Estimates, from a fitted model

Columns: ML-estimated volume per atom [Å³]; ML-estimated bulk modulus B [GPa]
NaGaI3: 38 14.0
HgC₄N₆: 15.9 12.7
SiNdF₃CNCl₅: 23 16.5
Ca₂Al₉HoPt₃Pd₂: 17.5 116
AgBi1.84Ce0.16Se3Cl (P21/m): 26 41.6
Y2Ni15B9: 10.2 199
In₃Au₃F₂₂: 13.9 23.5
Na7H4ClFO2: 14.7 28.2
Sr3Nb6Ge4O26: 13.6 80
Pd₂ZnPHO₃F₄: 12.6 58
NdMnAl₂: 19.4 79
KLiTi₂O₅ (P2₁, no. 4): 12.9 71
disilyl telluride (Pbcn, no. 60): 16.4 8.5
LiCrNO₂: 9.6 91
Sr₂ErAl₂₀: 19.3 72
BaH5CNCl2O2: 13.3 20.9
BaZn₂Ge₂O₇: 14.8 79
Na₃Y₉B₈O₂₇: 11.8 117
AsRbTe: 37 16.8
BaAl₁₃: 19.5 66
H₈AuC₂VBr₄O (P2₁/c, no. 14): 15.4 12.5
Ca₃OsO₅Br₂: 17.5 51
LuZnSe3: 25 52
lithium magnesium germanate: 10.9 82
TlAg12Hg3F19: 15.5 61
Gd₆Pd₂₃: 16.9 144
CuMg(SeO4)2: 12.6 52
CeC2N2: 15.7 56
Ba₃C₅Ga₃: 21 52
HGdGe₂O₆ (C2/c, no. 15): 12.1 100
KZnF₆: 14.6 20.3
CuAs2H8CN2O5: 10.0 24.1